Machine-learning estimates, not calculations

| Compound | System | Method | Complex binding energy, v_O(0) + K_i(+1) → v_O–K_i(+1) [eV] |
|---|---|---|---|
| monoclinic HfO2 | 1NN complex of the O monovacancy with K at an interstitial site | ML-estimated HSE06 | 0.66 |